Estimated by a model fitted to DFT

ML-predicted r2SCAN run on Si2N2O [Cmc21], molybdenum migration by the interstitial mechanism, orthorhombic, charge +3 finished: rate-limiting migration barrier = 0.9 eV
ML-HSE06 run on zinc-blende GaAs, O_As-Cr_i complex (remark: shallow levels aren't counted) finished: +2/+1 ionization level above the VBM = 0.22 eV
estimated HSE06 run on HfZrO4 [Pc], substitutional Ba on the Hf sublattice next to Ga in place of one Hf atom, an ordered alloy finished: binding energy (positive if they attract) (between neutral defects) = 1.39 eV
ML-predicted HSE06 run on HfSiO4 [I41/amd], substitutional Al on the Hf sublattice next to an extra, interstitial C atom (remark: shallow levels aren't counted) finished: thermodynamic 0/-1 level above the valence band = 4.32 eV
ML-estimated HSE06 run on m-HfO2, Ta on Hf's site next to interstitial Li (remark: shallow levels aren't counted) finished: thermodynamic +2/+1 level above the valence band = 4.24 eV
ML-HSE06 run on wurtzite ZnO [P63mc], single Ag atom replacing Zn with an interstitial Cu atom as its nearest neighbour (remark: shallow levels aren't counted) finished: depth of the +2/+1 level below the CBM = 2.29 eV
ML-estimated r2SCAN run on silicon, vacancy-mediated Hf_Si (V_Si partner) in charge state -1 finished: rate-limiting migration barrier = 2.34 eV
estimated HSE06 run on zinc-blende GaP, +3 state of the As_P-V_P pair finished: diffusion barrier = 2.38 eV